Estimated by a model fitted to DFT

At the estimated DFT-HSE06 level, the C-Ni pair (C$_{Si}$–Ni$_{i}$) in zinc-blende SiC (remark: shallow levels aren't counted) shows a (+1/0) defect level above the top of the valence band of 1.13 eV.

At the surrogate DFT-HSE06 level, the Re-Co pair (Re$_{Al}$–Co$_{i}$) in wurtzite AlN (space group P6$_{3}$mc, no. 186) shows an E$_{bind}$ for Re$_{Al}^{+2}$ + Co$_{i}^{+2}$ -> (Re$_{Al}$–Co$_{i}$)$^{+4}$ (isolated defects minus complex) of -1.86 eV.

According to estimated DFT-HSE06, Ru interstitial migration in monoclinic HfO$_{2}$ (q=+2) has a migration barrier of 3.8 eV.

According to surrogate DFT-HSE06, the F-Nb pair (F$_{O}$–Nb$_{Al}$) in α-Al$_{2}$O$_{3}$ (space group R$\bar{3}$c, no. 167) has an E$_{bind}$ for Fermi energy at mid-gap (isolated defects minus complex) of -0.43 eV.

According to ML-predicted DFT-r2SCAN, vacancy-assisted diffusion of substitutional Al on Zr sites in monoclinic ZrO$_{2}$ (q=-5) has a migration barrier of 2.23 eV.

At the ML-DFT-HSE06 level, Be on Zr's site next to Y on Hf's site in HfZrO4 (space group Pc) (an ordered alloy) (remark: shallow levels aren't counted) shows a (0/−1) defect level above the top of the valence band of 1.05 eV.

At the ML-estimated DFT-HSE06 level, the P-Y pair (P$_{Si}$–Y$_{Si}$) in quartz (SiO$_{2}$) (space group P3$_{2}$21, no. 154) shows an E$_{bind}$ for Fermi energy at mid-gap (isolated defects minus complex) of 1.63 eV.